Surrogate-model predictions

According to ML-r2SCAN+rVV10, Pm-3m HoHg(110) on R-3c Ba3W2O9(01-12) (remark: this method failed a lab check: work of separation) has a work of interfacial separation of 1.45 J/m2.